Estimates from a network trained on simulations for real and hypothetical materials (not first-principles results):

triclinic C28H22CuN8O6 in P-1, triclinic by ML-r²SCAN+rVV10 -> estimated bandgap 1.73 eV
KxAg1−xNbO3 (x = 0.5)/BaSnO3 heterojunction on a (001) Ba0.5Pb0.5HfO3 substrate by an ML model of a dielectric-dependent hybrid with spin–orbit coupling (remark: this method failed a lab check) -> barrier height for electrons going from K0.5Ag0.5NbO3 to BaSnO3 -0.34 eV
SrTiO3/K0.5Ag0.5NbO3 on LSAT(001) by an ML model of a dielectric-dependent hybrid with spin–orbit coupling (remark: this method failed a lab check) -> barrier height for electrons going from SrTiO3 to K0.5Ag0.5NbO3 -0.65 eV
tetragonal ordered ScSe0.8S0.2 in I4/m, tetragonal, (001) slab by ML-PBEsol -> work function Φ 3.07 eV
hexagonal RbNaDy2O4 in P63/mmc, hexagonal by ML-r²SCAN -> effective mass (holes) 3.4 m0
trigonal Bi2Sc4O9 in P-3c1, trigonal by ML-r²SCAN+rVV10 -> bulk modulus B 154 GPa
glassy 65.5SiO2·9.4Y2O3·17.5MgO·7.6Sc2O3 by an ML model of a learned potential -> ρ 3.06 g/cm^3
Sr3La9Co6Sn9Au2 in Fmmm by ML-r²SCAN -> bulk modulus B 57 GPa
Mg6Te5S in C2/m, Mg vacancy, in the growth that favours it most by ML-r²SCAN with HSE06 band edges (remark: further charges may be stable) -> formation energy with the Fermi level at midgap 0.23 eV
P6/mmm LaZn5(11-21) on Pa-3 SrAs2Se6(100) by ML-r²SCAN+rVV10 with HSE06 band edges (remark: this method failed a lab check) -> n-type Schottky barrier 0.74 eV
GaAs1−xPx (x = 0.0625)/Si1−xGex (x = 0.5625) heterojunction on a (001) Si0.5Ge0.5 substrate by ML-HSE06 with spin–orbit coupling (remark: this method failed a lab check) -> barrier height for holes going from GaAs0.9375P0.0625 to Si0.4375Ge0.5625 -0.13 eV
triclinic Cs2Ba4SiSb6P2 in P1, triclinic, (01-1) slab by ML-r²SCAN -> valence band maximum below the vacuum level 3.04 eV
orthorhombic Ca2Nd2AlGaO8 in Pnma, orthorhombic by ML-r²SCAN+U -> electron band mass 0.70 m0
cubic gold in Fm-3m, cubic, Cr in dilute solid solution by ML-r²SCAN -> dissolution energy from the elemental solute -0.25 eV
Ni2In/3C-SiC (001) interface by ML-r²SCAN with HSE06 band edges (remark: this method failed a lab check) -> n-type Schottky barrier 0.70 eV
hexagonal MgPt2B in P6222, hexagonal by ML-r²SCAN -> shear modulus μ 48.1 GPa